Learned estimates of DFT results for known or invented materials (not simulated directly).

Formula & Space group & Case & Theory & Remark & Result \\
\hline
SiSbTeSe glass (atomic ratio Si:Sb:Te:Se = 9:19:18:54) & - & - & ML-r2SCAN+rVV10 & a learned potential made the glass & density 4.78 g/cm³ \\
GeSiSe glass (atomic ratio Ge:Si:Se = 34:18:48) & - & - & ML-HSE06 & a learned potential made the glass & predicted gap without tail states 1.92 eV \\
AlAsSeS glass (atomic ratio Al:As:Se:S = 14:26:34:26) & - & - & ML-r2SCAN+D3 & a learned potential made the glass & formation energy -0.32 eV/atom \\
Li$_{16}$In$_2$Ga$_2$GeTe$_{12}$ & C2 & - & ML-HSE06 & - & electronic permittivity 6.31 \\
SrMoPd$_4$(10$\bar{1}$0) slab & P$\bar{6}$m2 & - & ML-r2SCAN & - & work function 2.91 eV \\
AgZn/gallium nitride (10$\bar{1}$0) Schottky contact & - & - & ML-r2SCAN with HSE06 band edges & this method failed a lab check & electron barrier 1.24 eV \\
ScSbSe$_3$ & P2$_1$/m & I at the Se position & ML-HSE06 & further charges may be stable & transition level above valence band (0/-1) 1.08 eV \\
La$_{18}$Zr$_{10.6}$Nb$_{6.7}$O$_{64.8}$ glass & - & - & ML-r2SCAN+rVV10 & a learned potential made the glass & formation energy -3.59 eV/atom \\